Sr<sub>2</sub>YSbO<sub>6</sub> [P2<sub>1</sub>/c, #14]; ML-HSE06 (remark: without LO-TO splitting); highest zone-center phonon frequency: 754 cm⁻¹
AuGa on Ge(001); ML-r2SCAN; interface energy: 0.70 J/m²
ZnTa<sub>2</sub>O<sub>6</sub> [P-3, #147]; ML-r²SCANh (remark: without LO-TO splitting); highest zone-center phonon frequency: 847 cm⁻¹
Sr<sub>2</sub>Ta<sub>2</sub>O<sub>7</sub> [Cmcm, #63], (010) surface plane, from the bulk band edges; ML-HSE06; ionization potential: 7.69 eV